In2AlSb3 (I-4m2, no. 119), manganese atom occupying an indium lattice site (Mn(In)), Δμ at the growth limit of lowest defect ΔHf by ML-r2SCAN+rVV10 with HSE06 band edges (remark: further charges may be stable) => defect formation energy at the valence band maximum (q = -1) 0.95 eV
alpha-calcium silicon nitride, hydrogen interstitial defect (H(i)), Δμ at the growth limit of lowest defect ΔHf by ML-r2SCAN with HSE06 band edges (remark: further charges may be stable) => defect formation energy at the valence band maximum (q = -1) 4.73 eV